Estimates, from a fitted model

The room-temperature ML-estimated fundamental band gap in Rb₂Ba₃As₄O₁₄ is 4.78 eV.
The ML-estimated bandgap associated with Na₂ZnSnS₄ is 2.6 eV.